These notes report only estimates from a machine-learned model of what the named methods would give, not calculations or measurements. Some random noise has been added.

The ML-predicted r2SCAN value of the relaxed work of separation (impurity left on the energetically preferred surface) for Re(0001) on zircon-type YVO4(100) with 4.5e14 atoms/cm² of B where the two meet (remark: not checked against measurements) is 1.1 J/m².
Density functional theory with ML-predicted r²SCAN+rVV10 puts the relaxed interfacial work of separation for a layer of Mo(110) on a substrate of rock salt-type NaCl(110) with a sheet density of 9.1e14 C atoms per cm² sandwiched between them (remark: this method failed a lab check: a work of adhesion's change between two substrates) at 0.51 J/m².
ML-predicted r2SCAN impurity-modified work of separation for a film of Ag(111) on Si-terminated A15-type V3Si(111) with Cl at a coverage of 1/4 ML at the interface (remark: not checked against measurements): about 0.3 J/m².
Using ML-predicted r²SCAN+rVV10, we find that the relaxed work of separation for Sn(100) on α-MoB-type WB(110) with 0.83 ML of H between them (remark: this method has passed no lab check, and failed one on pairs that react) is 0.9 J/m².
We consider Sr(111) deposited over a sheet density of 3.5e14 C atoms per cm² on Al-terminated 211 MAX-type V2AlC(0001) (remark: not checked against measurements), for which the ML-predicted r2SCAN film-substrate work of separation (including relaxation, with the impurity remaining on the surface where it is more stable) is 1.5 J/m².
The ML-predicted r²SCAN+rVV10 result for the relaxed work of separation (impurity left on the energetically preferred surface) of Cu(111) deposited over 1.3e15 Cl atoms per square centimetre on Ga2O3(100) (β-gallia type) (remark: this method failed a lab check: a work of adhesion's change between two substrates) is 0.36 J/m².
At the ML-predicted r2SCAN level, the film-substrate work of separation (including relaxation, with the impurity remaining on the surface where it is more stable) for the Ca(111)/N-terminated ε-Fe2N-type Ta2N(11-21) boundary decorated with an amount of Cl equivalent to 1/2 ML (remark: not checked against measurements) is 1.4 J/m².
The interfacial work of separation that ML-predicted r2SCAN assigns to the Pd(111)/ζ-Fe2N-type Mo2C(101) boundary decorated with 3.5e14 O atoms per square centimetre (remark: not checked against measurements) is about 2.2 J/m².
